Output of a DFT surrogate for real and hypothetical materials (not calculations):

Formula & Symmetry & Case & Functional & Surface energy σ [J/m2] \\
\hline
Ir2O3Ti & P-62m, #189 & (21-30) slab & ML-r2SCAN & 1.11 \\